tetragonal TaO$_2$(100) on cubic YB$_6$(111), fit 2 | ML-r2SCAN+rVV10 (remark: this method failed a lab check) | work per unit area to separate the interface into two free surfaces 1.52 J/m^2